Surrogate-model predictions

{"formula": "β-Ga₂O₃", "case": "defect pair of interstitial H and interstitial F", "xc": "ML-estimated HSE06", "remark": "shallow levels aren't counted", "ε(0/+1) − Ev [eV]": 0.7}
{"formula": "Si2N2O", "sg": "Cmc21", "case": "Re on Si's site next to interstitial Li", "xc": "surrogate HSE06", "remark": "shallow levels aren't counted", "ε(-1/0) − Ev [eV]": 5.12}
{"formula": "quartz (SiO₂)", "sg": "P3₂21", "case": "defect pair of a Re dopant on a Si site and an As dopant on an O site", "xc": "estimated HSE06", "remark": "shallow levels aren't counted", "ε(-1/0) − Ev [eV]": 5.84}
{"formula": "monoclinic Hf1 O4 Zr1", "sg": "Pc", "case": "defect pair of a Zn dopant on a Hf site and a Sr dopant on a Hf site, long-range-ordered alloy", "xc": "estimated HSE06", "remark": "shallow levels aren't counted", "ε(-1/0) − Ev [eV]": 1.14}
{"formula": "cubic Y2O3", "sg": "Ia-3", "case": "La on Y's site next to N on O's site", "xc": "ML-HSE06", "remark": "shallow levels aren't counted", "ε(0/+2) − Ev [eV]": 1.82}
{"formula": "4H-SiC", "sg": "P6₃mc", "case": "defect pair of a Co dopant on a C site and a B dopant on a C site", "xc": "ML-HSE06", "remark": "shallow levels aren't counted", "ε(0/+1) − Ev [eV]": 1.01}
{"formula": "h-BN", "sg": "P6₃/mmc", "case": "defect pair of a Re dopant on a B site and a C dopant on a N site", "xc": "ML-HSE06", "remark": "shallow levels aren't counted", "ε(0/+1) − Ev [eV]": 3.37}
{"formula": "cubic GaAs", "case": "defect pair of a S dopant on an As site and a Fe dopant on a Ga site", "xc": "ML-estimated HSE06", "remark": "shallow levels aren't counted", "ε(0/+1) − Ev [eV]": 0.04}
{"formula": "diamond cubic Si", "sg": "Fd3̄m", "case": "defect pair of interstitial Cu and interstitial Cu", "xc": "estimated HSE06", "remark": "shallow levels aren't counted", "ε(0/+1) − Ev [eV]": 0.67}
{"formula": "wurtzite AlN", "case": "defect pair of interstitial C and a C dopant on a N site", "xc": "ML-HSE06", "remark": "shallow levels aren't counted", "ε(0/+1) − Ev [eV]": 3}
{"formula": "monoclinic ZrO₂", "case": "defect pair of interstitial Ni and a La dopant on a Zr site", "xc": "ML-estimated HSE06", "remark": "shallow levels aren't counted", "ε(0/+1) − Ev [eV]": 2.39}
{"formula": "zircon-type HfSiO₄", "case": "defect pair of a Ti dopant on a Hf site and a Te dopant on an O site", "xc": "ML-predicted HSE06", "remark": "shallow levels aren't counted", "ε(+2/+4) − Ev [eV]": 0.8}
{"formula": "monoclinic Ga1 In1 O4 Zn1", "sg": "P2/m", "case": "defect pair of a Re dopant on a Ga site and a Li dopant on a Zn site, long-range-ordered alloy", "xc": "ML-predicted HSE06", "remark": "shallow levels aren't counted", "ε(+2/+3) − Ev [eV]": 1.56}
{"formula": "cubic ZnS", "case": "defect pair of a vacant Zn site and a Fe dopant on a Zn site", "xc": "ML-HSE06", "remark": "shallow levels aren't counted", "ε(-1/0) − Ev [eV]": 0.7}
{"formula": "o-HfO₂", "sg": "Pca2₁", "case": "defect pair of a vacant Hf site and a Lu dopant on a Hf site", "xc": "ML-HSE06", "remark": "shallow levels aren't counted", "ε(-3/-2) − Ev [eV]": 2.02}
{"formula": "bixbyite In2O3", "sg": "Ia-3", "case": "vacancy of In next to a vacancy of In", "xc": "ML-estimated HSE06", "remark": "shallow levels aren't counted", "ε(0/+1) − Ev [eV]": 0.95}
{"formula": "wurtzite BeO", "sg": "P63mc", "case": "vacancy of Be next to interstitial Fe", "xc": "ML-predicted HSE06", "remark": "shallow levels aren't counted", "ε(-1/0) − Ev [eV]": 5.31}
{"formula": "alpha-Al₂O₃", "sg": "R3̄c", "case": "defect pair of a Ti dopant on an Al site and a Li dopant on an Al site", "xc": "ML-HSE06", "remark": "shallow levels aren't counted", "ε(-1/0) − Ev [eV]": 1.02}
{"formula": "cubic BAs", "case": "defect pair of interstitial K and a B interstitial", "xc": "estimated HSE06", "remark": "shallow levels aren't counted", "ε(+1/+2) − Ev [eV]": 0.46}
{"formula": "A-type La₂O₃", "case": "defect pair of a vacant O site and a Cd dopant on a La site", "xc": "surrogate HSE06", "remark": "shallow levels aren't counted", "ε(-1/0) − Ev [eV]": 4.02}
{"formula": "C", "sg": "Fd-3m", "case": "Bi on C's site next to Si on C's site", "xc": "surrogate HSE06", "remark": "shallow levels aren't counted", "ε(+1/+2) − Ev [eV]": 0.1}
{"formula": "cubic GaP", "case": "defect pair of interstitial Cr and a vacant P site", "xc": "surrogate HSE06", "remark": "shallow levels aren't counted", "ε(-1/0) − Ev [eV]": 1.27}
{"formula": "alpha-quartz GeO₂", "case": "defect pair of a vacant O site and a Cu dopant on a Ge site", "xc": "ML-estimated HSE06", "remark": "shallow levels aren't counted", "ε(0/+1) − Ev [eV]": 2.34}
{"formula": "MgO", "sg": "Fm-3m", "case": "Al on Mg's site next to C on O's site", "xc": "ML-predicted HSE06", "remark": "shallow levels aren't counted", "ε(+3/+5) − Ev [eV]": 1.28}
{"formula": "diamond-cubic Ge", "case": "defect pair of substitutional Zn and substitutional Ga", "xc": "surrogate HSE06", "remark": "shallow levels aren't counted", "ε(-3/-2) − Ev [eV]": 0.5}
{"formula": "B4 ZnO", "case": "defect pair of interstitial Li and a vacant O site", "xc": "ML-predicted HSE06", "remark": "shallow levels aren't counted", "ε(+1/+3) − Ev [eV]": 1.14}
{"formula": "α-GaN", "case": "defect pair of a K dopant on a Ga site and a C dopant on a Ga site", "xc": "ML-predicted HSE06", "remark": "shallow levels aren't counted", "ε(-1/0) − Ev [eV]": 1.37}
{"formula": "rhombohedral perovskite LaAlO₃", "case": "defect pair of a Mg dopant on an Al site and a Lu dopant on a La site", "xc": "ML-predicted HSE06", "remark": "shallow levels aren't counted", "ε(-1/0) − Ev [eV]": 0.4}
{"formula": "rutile TiO₂", "sg": "P4₂/mnm", "case": "defect pair of interstitial F and a Fe dopant on a Ti site", "xc": "ML-estimated HSE06", "remark": "shallow levels aren't counted", "ε(-2/-1) − Ev [eV]": 1.08}
{"formula": "2H-WSe₂", "case": "defect pair of interstitial Cu and a Ge dopant on a W site", "xc": "ML-estimated HSE06", "remark": "shallow levels aren't counted", "ε(-1/0) − Ev [eV]": 0.29}